compound  functional  remark  work of separation [J/m²]
Ti2N(101) (anti-rutile structure)/Ga(010) interface  ML-r2SCAN+rVV10  this method failed a lab check  2.63
YB-ended YB2(11−21) (aluminium diboride structure)/Sn(100) interface  ML-r2SCAN+rVV10  this method failed a lab check  1.87
TiO2-ended BaTiO3(001) (cubic perovskite structure)/Pd(001) interface  ML-r2SCAN+rVV10  this method failed a lab check  1.60
ZnO(10−10) (wurtzite structure)/Ru(0001) interface  ML-r2SCAN+rVV10  this method failed a lab check  1.94